Q: What does ML-r²SCAN give for a-(TeO2)0.87(Nb2O5)0.073(Al2O3)0.056 (remark: a learned potential made the glass)?
A: The static dielectric constant is 21.2.

Task: estimate the ML-r²SCAN result for a-La31Fe25Ga11S33 (remark: a learned potential made the glass).
Answer: static dielectric constant 20.7

Task: estimate the ML-r²SCAN result for a-(SnO2)0.73(WO3)0.27 (remark: a learned potential made the glass).
Answer: static dielectric constant 13.9

Task: estimate the ML-r²SCAN result for a-(SiO2)0.6(P2O5)0.15(B2O3)0.1(TiO2)0.15 (remark: a learned potential made the glass).
Answer: static dielectric constant 4.91

Q: What does ML-r²SCAN give for a-Zn0.56B0.44O0.949N0.181 (remark: a learned potential made the glass)?
A: The static dielectric constant is 9.1.

Task: estimate the ML-r²SCAN result for amorphous In38S62 (remark: a learned potential made the glass).
Answer: static dielectric constant 15.9

Q: What does ML-r²SCAN give for amorphous Si49H29N22 at 2.160 g/cm³ (remark: a learned potential made the glass)?
A: The static dielectric constant is 9.3.

Task: estimate the ML-r²SCAN result for a-Ge16Te40S44 (remark: a learned potential made the glass).
Answer: static dielectric constant 14.7

Task: estimate the ML-r²SCAN result for a-(Al2O3)0.403(La2O3)0.277(BaO)0.319 (remark: a learned potential made the glass).
Answer: static dielectric constant 15.0

Task: estimate the ML-r²SCAN result for a-Ge51Si11Se38 (remark: a learned potential made the glass).
Answer: static dielectric constant 17.5

Task: estimate the ML-r²SCAN result for a-Al0.42Si0.38Hf0.2O0.804N0.658 (remark: a learned potential made the glass).
Answer: static dielectric constant 10.8

Q: What does ML-r²SCAN give for amorphous Al45Si31Fe24 oxide (remark: a learned potential made the glass)?
A: The static dielectric constant is 7.50.

Q: What does ML-r²SCAN give for a-La0.46Si0.29Zr0.25O0.83N0.626 (remark: a learned potential made the glass)?
A: The static dielectric constant is 22.1.

Task: estimate the ML-r²SCAN result for amorphous Sb30Se67Te3 (remark: a learned potential made the glass).
Answer: static dielectric constant 25.2

Q: What does ML-r²SCAN give for a-Lu24Se76 (remark: a learned potential made the glass)?
A: The static dielectric constant is 14.1.

Task: estimate the ML-r²SCAN result for a-Sn16Sb5Te79 (remark: a learned potential made the glass).
Answer: static dielectric constant 41.8